Estimated by a model fitted to DFT

a hexagonal Ti2AlC(0001)/cubic GaAs(110) junction was studied in ML-estimated r2SCAN+rVV10 (remark: this method failed a lab check: work of separation), where its work of separation equals 3 J/m².

a fcc Co(111)/fcc Al(110) junction was studied in ML-estimated r2SCAN+rVV10, where its work of separation equals 3.3 J/m².

a cubic SrF2(111)/trigonal TiS2(0001) junction was studied in ML-estimated r2SCAN+rVV10, where its work of separation equals 0.2 J/m².

Within ML-estimated r2SCAN+rVV10, a hexagonal PtSb(10-10)/hexagonal LaCu2(10-11) junction is found to have a work of separation of 2.3 J/m².

Within ML-estimated r2SCAN+rVV10, an orthorhombic PtGe2(010)/cubic InP(100) junction (remark: this method failed a lab check: work of separation) is found to have a work of separation of 1.6 J/m².

a rhombohedral Bi(0001)/chalcopyrite CaGeN2(001) junction was studied in ML-estimated r2SCAN+rVV10 (remark: this method failed a lab check: work of separation), where its work of separation equals 0.6 J/m².

Within ML-estimated r2SCAN+rVV10, Fm-3m YSe(100) on I-42d CdGeAs2(100) (remark: this method failed a lab check: work of separation) is found to have a work of separation of 1.3 J/m².

a cubic C(100)/tetragonal BiOCl(001) junction was studied in ML-estimated r2SCAN+rVV10, where its work of separation equals 0.4 J/m².

Im-3m Cr(111) on P6/mmm LaGa2(0001) was studied in ML-estimated r2SCAN+rVV10, where its work of separation equals 3.7 J/m².

an orthorhombic InS(010)/rhombohedral InGaZnO4(11-20) junction was studied in ML-estimated r2SCAN+rVV10, where its work of separation equals 1.6 J/m².

a CaCu5-type YCo5(10-10)/hexagonal TaB2(10-12) junction was studied in ML-estimated r2SCAN+rVV10, where its work of separation equals 4.6 J/m².

Within ML-estimated r2SCAN+rVV10, a rhombohedral RbTbS2(10-14)/rhombohedral KPrO2(0001) junction is found to have a work of separation of 0.4 J/m².

Within ML-estimated r2SCAN+rVV10, P4/nmm PbBrF(001) on Pm-3m RbMnF3(100) is found to have a work of separation of 0.4 J/m².

a trigonal HfTe2(0001)/tetragonal Hf2Ge(101) junction was studied in ML-estimated r2SCAN+rVV10, where its work of separation equals 1 J/m².

a β-Mn-type Mo3Al2C(110)/cubic Ca3BiN(110) junction was studied in ML-estimated r2SCAN+rVV10 (remark: this method failed a lab check: work of separation), where its work of separation equals 2 J/m².

Within ML-estimated r2SCAN+rVV10, a fcc Pt(111)/anti-Ruddlesden-Popper Ca4P2O(001) junction (remark: this method failed a lab check: work of separation) is found to have a work of separation of 2.1 J/m².

Pm-3n Mo3Ga(100) on Pca21 HfO2(110) was studied in ML-estimated r2SCAN+rVV10 (remark: this method failed a lab check: work of separation), where its work of separation equals 2.7 J/m².

Within ML-estimated r2SCAN+rVV10, I4/mmm Ba2ZnN2(110) on P-4m2 AlInAs2(100) [zincblende (110)] is found to have a work of separation of 1.3 J/m².

a hexagonal WN(10-10)/orthorhombic PtSi(011) junction was studied in ML-estimated r2SCAN+rVV10, where its work of separation equals 1.3 J/m².

a cubic ZrRh3(111)/rock-salt KI(110) junction was studied in ML-estimated r2SCAN+rVV10 (remark: this method failed a lab check: work of separation), where its work of separation equals 0.8 J/m².

Within ML-estimated r2SCAN+rVV10, an orthorhombic Ag3Sn(001)/γ-Li3PO4(100) junction (remark: this method failed a lab check: work of separation) is found to have a work of separation of 0.5 J/m².

a cubic Co2MnGa(110)/hexagonal Ho(0001) junction was studied in ML-estimated r2SCAN+rVV10, where its work of separation equals 3.4 J/m².

a hcp Lu(10-10)/orthorhombic MgGeN2(010) junction was studied in ML-estimated r2SCAN+rVV10 (remark: this method failed a lab check: work of separation), where its work of separation equals 3 J/m².

a rhombohedral Sb2TeSe2(0001)/tetragonal Sr4P2O(101) junction was studied in ML-estimated r2SCAN+rVV10, where its work of separation equals 0.6 J/m².